Surrogate-model predictions

surrogate r²SCAN gives V_Si-mediated Sr_Si diffusion in 3C-SiC (4- charge state) a migration barrier of 4.4 eV.